# Approximate values from a learned model for materials that may not exist (not simulated directly)

Calculations on non-crystalline Ga13S6Se81 with ML-r2SCAN+D3 (remark: a learned potential made the glass) yield a formation energy of -0.10 eV/atom.

Calculations on the (01-18) BaP2Th surface (R-3m, no. 166) (from the bulk band edges) with ML-HSE06 yield an ionization energy of 3.87 eV.